| Compound | Symmetry | Theory | Remark | Result |
|---|---|---|---|---|
| RbLaYAgS4 | R-3m | ML-DD-RSH-CAM with spin-orbit coupling | - | predicted energy band gap 3.6 eV |
| ScRhAs | P4/nmm | ML-DFT-r2SCAN | - | room-temperature resistivity 73 micro-ohm cm |
| InP/Al0.125Ga0.875As0.375Sb0.625 on AlAs0.25Sb0.75(001) | - | ML-HSE06 with spin–orbit coupling | this method failed a lab check | conduction-band edge of Al0.125Ga0.875As0.375Sb0.625 above that of InP 0.2 eV |
| CdInBr3O2F2 | No. 2 | ML-r2SCAN+rVV10 | - | CBM effective mass 2.4 m0 |
| amorphous (Sc2O3)0.368(Y2O3)0.232(SiO2)0.4 | - | ML-DFT-r2SCAN | a learned potential made the glass | predicted electronic gap counting tail states 4.3 eV |
| HfTi3Ni8P8 | No. 164 | ML-DFT-r2SCAN | - | modulus of rigidity 85 GPa |
| junction between InAlP (In fraction 0.25) and ZnMgSe (Zn fraction 0.375) on In0.25Ga0.75As(001) | - | ML-HSE06 with spin–orbit coupling | this method failed a lab check | conduction-band edge of Zn0.375Mg0.625Se above that of In0.25Al0.75P 0.3 eV |
| Sc4NiOGa2 | No. 166 | ML-DFT-r2SCAN | - | compression modulus 106 GPa |